{"compound": "amorphous Ti38La29Cu18Hf15 alloy (at.%)", "method": "ML-r2SCAN", "remark": "a learned potential made the glass", "mass density [g/cm3]": 7.10}
{"compound": "Bi2Sc3Te (0 0 1)", "space_group": "I4/mmm", "method": "ML-r2SCAN", "E_surf [J m⁻²]": 0.41}
{"compound": "tetragonal MgGeP2(101)/cubic BN(110) interface, fit 2", "method": "ML-r²SCAN+rVV10 with HSE06 band edges", "valence band lineup (MgGeP2 measured from BN) [eV]": 2.14}
{"compound": "monolayer SnS2 on RhTe2", "method": "ML-r²SCAN+rVV10 with HSE06 band edges", "remark": "this method failed a lab check", "n-SBH [eV]": 0.29}
{"compound": "Mg0.25Zn0.75Te–Cd0.6875Mg0.3125Se0.875Te0.125 heterointerface, (001) orientation, at the in-plane lattice constant of InAs0.75Sb0.25", "method": "ML-HSE06 + SOC", "remark": "this method failed a lab check", "conduction band lineup (Cd0.6875Mg0.3125Se0.875Te0.125 measured from Zn0.75Mg0.25Te) [eV]": -1.02}
{"compound": "CuPd(110) on a molybdite-structured MoO3(100) substrate", "method": "ML-r²SCAN+rVV10 with HSE06 band edges", "n-SBH [eV]": 0.38}
{"compound": "ZnGeSi2As2 (0 1 0)", "space_group": "Cmc2_1", "method": "ML-r2SCAN", "ionization potential (IP) [eV]": 4.93}
{"compound": "MnBa5O6", "space_group": "C2/m", "method": "ML-r²SCAN+U and HSE06", "ion-clamped dielectric constant": 3.93}
{"compound": "Ba2ZrGeO6", "space_group": "Fm-3m", "system": "(210) surface", "method": "ML-r2SCAN", "ionization potential (IP) [eV]": 5.07}
{"compound": "PbZrO3–KNbO3 heterointerface, (001) orientation, at the in-plane lattice constant of SrTiO3", "method": "an ML model of a dielectric-dependent hybrid + SOC", "remark": "this method failed a lab check", "conduction band lineup (KNbO3 measured from PbZrO3) [eV]": -1.22}
{"compound": "Mn3O2Br2", "space_group": "I4_1/amd", "method": "ML-r²SCAN+U", "electron band mass [m_0]": 0.43}
{"compound": "In3Zn5Mg2Ge3P2N15", "space_group": "Cm", "system": "tin-for-indium substitution (Sn_In), in the growth regime where the defect forms most readily", "method": "ML-r²SCAN with HSE06 band edges", "remark": "further charges may be stable", "formation energy ΔEf with the Fermi level at the center of the bandgap [eV]": -0.06}
{"compound": "Tl–a-HfSiO4 interface", "method": "ML-r2SCAN", "remark": "a learned potential made the glass; this method failed a lab check", "effective workfunction Φ_eff [eV]": 3.98}
{"compound": "a-SiO2/a-HfO2 interface with Y–Ag oxide interlayer (cation ratio 75:25)", "method": "ML-r2SCAN", "remark": "a learned potential made the glass; this method failed a lab check; the HfO2 is largely crystalline", "ΔVT [V]": -0.705}
{"compound": "ZrRh2Al5", "space_group": "I4/mmm", "method": "ML-r2SCAN", "bulk modulus [GPa]": 146}
{"compound": "Pna21 BiInO3(100) on R-3c AlF3(11-20)", "method": "ML-r²SCAN+rVV10 with HSE06 band edges", "valence band lineup (BiInO3 measured from AlF3) [eV]": 4.13}
{"compound": "Bi2MgZrO6", "space_group": "P4mm", "method": "ML-r2SCAN", "predicted bandgap energy [eV]": 1.71}
{"compound": "VH2/Si(110) Schottky contact", "method": "ML-r2SCAN", "areal energy density of the interface [J m⁻²]": 1.03}
{"compound": "Mg(0001) on NaCl(110) (rock salt structure)", "method": "ML-r²SCAN+rVV10 with HSE06 band edges", "n-SBH [eV]": 2.11}
{"compound": "InAu2Zr3", "space_group": "P4/mmm", "method": "ML-PBEsol + SOC", "ρ(300 K) [μΩ cm]": 34.1}
{"compound": "amorphous Al37Si31Ti18B14 oxide", "method": "ML-r²SCAN+rVV10", "remark": "a learned potential made the glass", "mass density [g/cm3]": 2.71}
{"compound": "C23H40N2O5 (1 1 1)", "space_group": "P1", "method": "ML-r2SCAN", "ionization potential (IP) [eV]": 5.21}
{"compound": "InCaBr3 (1 0 0)", "space_group": "Cmcm", "system": "from the bulk band edges", "method": "ML-r2SCAN", "ionization potential (IP) [eV]": 5.99}
{"compound": "Y dissolved in W at 700 K", "method": "ML-r2SCAN", "segregation free energy at grain boundaries (ΔF_seg) [eV]": -1.86}